compound & space group & theory & result \\
\hline
Ag₂CuMnO₄ & Fmmm, No. 69 & ML-HSE06 & high-frequency dielectric constant ε∞ 6.6 \\
Be₄B₆O₁₂Se & I4̄3m, No. 217 & ML-HSE06 & high-frequency dielectric constant ε∞ 3.1 \\
cesium tantalate (CsTaO₃) & Pm3̄m, No. 221 & ML-r²SCAN & electronic contribution to the dielectric constant from r2SCAN 5.3 \\
CsYHf₂O₆ & P2/m, No. 10 & ML-r²SCAN0 & high-frequency dielectric constant ε∞ 3.1 \\
CuAlSiTe₄ & I4̄, No. 82 & ML-r²SCAN & electronic contribution to the dielectric constant from r2SCAN 9 \\
Sr₆TiO₈ & Fm3̄m, No. 225 & ML-HSE06 & high-frequency dielectric constant ε∞ 3.3 \\
Zn₂SiSe₄ & I4̄, No. 82 & ML-r²SCAN & electronic contribution to the dielectric constant from r2SCAN 6.5 \\
LiTbO₂ & R3̄m, No. 166 & ML-r²SCANh & high-frequency dielectric constant ε∞ 3.4 \\